formula, symmetry, system, method, remark, result
non-crystalline Nb0.59Al0.41O2.09, -, -, ML-r2SCAN+rVV10, a learned potential made the glass, ΔE_form -2.97 eV per atom
cubic potassium tantalate (100)/rock-salt magnesium oxide (100) heterojunction, -, -, ML-r2SCAN+rVV10 with HSE06 band edges, -, Ev(KTaO3) - Ev(MgO) -0.83 eV
MgGeSe, Pca21, "neutral Se vacancy, Se-rich", ML-r2SCAN+rVV10, -, E_f 3.42 eV
Zn9Ga3AgPt, "P4/mmm, No. 123", (112)-oriented surface, ML-r2SCAN, -, surface energy per unit area 0.76 J m-2
zirconium carbide on an AlGaSb2(110) substrate, -, -, ML-r2SCAN, -, interfacial energy γ 0.72 J m-2
Mn2HoWO6, "P21/c, No. 14", -, ML-r2SCAN+U, -, electron effective mass m* 1.83 m₀
TbY4Co5Ru, "C2, No. 5", -, ML-HSE06, 4f levels left out, estimated band gap 0.00 eV
film of Td-WTe2(001) on aluminum(100) [Fd-3m], -, -, ML-r2SCAN+rVV10 with HSE06 band edges, this method failed a lab check, electron injection barrier 0.91 eV
cubic gallium arsenide (100) covered by cubic rubidium auride (110), -, -, ML-r2SCAN+rVV10, this method failed a lab check, work of separation W_sep 0.85 J m-2
GdLuO2, "Pmmn, No. 59", -, ML-r2SCAN, -, direction-averaged phonon thermal conductivity of the isotopically pure crystal at 300 K from the Boltzmann transport equation with r2SCAN 12.8 W/mK
"film of γ′-Cu3Al(021) on cubic sodium bromide (100), fit 2", -, -, ML-r2SCAN+rVV10 with HSE06 band edges, this method failed a lab check, electron injection barrier 2.43 eV
lead tungstate (101)–sodium(110) interface, -, -, ML-r2SCAN+rVV10, this method failed a lab check, work of separation W_sep 0.62 J m-2
Ag2Bi2O3, "P-1, No. 2", (111)-oriented surface, ML-r2SCAN+rVV10, -, WF 3.88 eV
KScMo2O8, P-3m1, -, ML-r2SCAN, -, optical dielectric constant 3.06
ZrRh3 on Si(001), -, -, ML-r2SCAN with HSE06 band edges, this method failed a lab check, electron injection barrier 0.54 eV
Er3WC4, Immm, (114) surface, ML-r2SCAN, -, surface energy per unit area 1.70 J m-2